Predictions of a model fitted to DFT for real and hypothetical materials (not first-principles results).

Calculations on crystalline MoScN2 on top of amorphous HfSiO4, with 4.5 interfacial O atoms per nm² with ML-DFT (r2SCAN) (remark: a learned potential made the glass; this method failed a lab check) yield a metal gate effective work function of 5.27 eV. With ML-r2SCAN+rVV10, we obtain for the (131) surface of Ca5ZnTe6 in C2/m, no. 12 (from the bulk band edges) an E_vac − E_VBM of 4.75 eV. Calculations on amorphous Pd56Si35P9 oxide with ML-DFT (r2SCAN) (remark: a learned potential made the glass) yield a static relative permittivity of 9.2. With ML-r2SCAN+D4, we obtain for LaCu3Pd3Au4 in I4/mmm a bulk modulus B_0 of 144 GPa. With ML-r2SCAN+rVV10 on a learned potential's paths, we obtain for K migration by the vacancy mechanism in KNa3Au2P2 in Pm (charge: 1, path: the easiest) a migration energy of 0.56 eV. With ML-DFT (r2SCAN), we obtain for La2Ir4AlAs3 in P-4m2, no. 115 a formation enthalpy of -0.93 eV per atom. Calculations on the W(110)/K-ended KMgF3(001) interface with ML-r2SCAN+rVV10 (remark: this method failed a lab check) yield an interfacial cleavage energy of 0.28 J m-2. Calculations on the 1T-TaSe2–MoTe2 monolayer interface with ML-r2SCAN+rVV10 with HSE06 band edges (remark: this method failed a lab check) yield an electron Schottky barrier of 1.08 eV. Calculations on KCu3Be2V2O10Cl in C2, no. 5 with ML-r2SCAN+U yield an estimated bandgap of 1.84 eV. With ML-r2SCAN+rVV10, we obtain for Mg4CdSe5 in Cm, no. 8 an electron band mass of 0.217 m_0. With ML-DFT (r2SCAN), we obtain for glassy 67.5SnO2–20.5In2O3–11.9Ga2O3 (mol%) (remark: a learned potential made the glass) a static relative permittivity of 14.7. Calculations on CaAcAgTe3 in P2_1/m, no. 11 with ML-hybrid DFT (HSE06) yield an estimated bandgap of 1.35 eV. With ML-r2SCAN+rVV10, we obtain for KAgO(101) deposited on WP2(010) (remark: this method failed a lab check) a work of separation (WoS) of 0.58 J m-2. With ML-r2SCAN+rVV10, we obtain for glassy Ag15Ga12Ge5Te68 (remark: a learned potential made the glass) a density of 6.11 g/cm^3. With ML-r2SCAN+rVV10, we obtain for NiB31N32 in C2, no. 5 an effective hole mass of 4.4 m_0. Calculations on Pd(O2)F2 in P-1 with ML-r2SCAN and r2SCAN+rVV10 yield a static dielectric constant κ of 7.7. Calculations on Li4Mo5O17 in P-1, no. 2 with ML-DFT (r2SCAN) yield a directionally averaged lattice thermal conductivity κ_l at 300 K for a monoisotopic composition (Peierls–Boltzmann equation, r2SCAN) of 1.39 W m⁻¹ K⁻¹. With ML-r2SCAN+rVV10 with HSE06 band edges, we obtain for Rb on Au's site in Rb2KAu3As2 in R-3m (remark: further charges may be stable) a (+/0) donor level above the valence band of 0.22 eV. With ML-DFT (r2SCAN), we obtain for PdHf7O16 in P1, no. 1 (remark: without LO-TO splitting) a top zone-centre optical mode of 760 cm^-1. With ML-r2SCAN+rVV10 with HSE06 band edges, we obtain for the WSi2(110)–Sb2Te3 monolayer interface (remark: this method failed a lab check) an electron Schottky barrier of -0.22 eV. With ML-r2SCAN and r2SCAN+rVV10, we obtain for Ga2TeSe2 in I4_1md, no. 109 an electronic dielectric constant of 6.49. Calculations on Ba2V3Si6Ni4Pd2 in Pmn2_1, no. 31 with ML-DFT (r2SCAN) yield a plasma frequency of 1.66 eV. With ML-hybrid DFT (HSE06), we obtain for the point defect V_As in Mg3MoAs4 in Pmn2_1, no. 31 (remark: further charges may be stable) a (0/−) acceptor level above the valence band of 1.08 eV. Calculations on Sr8ZnSn7O16 in P2_12_12, no. 18 with ML-DD-r2SCANH with spin-orbit coupling yield an estimated bandgap of 2.68 eV.